{"compound": "crystalline TiAlN₂/amorphous HfSiO₄ interface", "method": "ML-r2SCAN meta-GGA", "remark": "a learned potential made the glass", "unrelaxed W_sep [J m⁻²]": 1.42}
{"compound": "ZnC6H2O4Cl2·2H2O", "space_group": "P-1", "method": "ML-r2SCAN and r2SCAN+rVV10", "εs": 4.96}